Surrogate-model predictions

cubic CoAl(110) on tetragonal CuAu(101) by ML-estimated r2SCAN+rVV10 → work of interfacial separation 3.07 J/m²
P4/mmm CoPt(101) on Pmmn Ag3Sn(100) by ML-estimated r2SCAN+rVV10 → work of interfacial separation 2.55 J/m²
cubic ZnS(110) on orthorhombic LaGaO3(110) by ML-estimated r2SCAN+rVV10 → work of interfacial separation 0.78 J/m²
β-Ta2N(10-10) on cubic FeNi3(110) by ML-estimated r2SCAN+rVV10 → work of interfacial separation 4.21 J/m²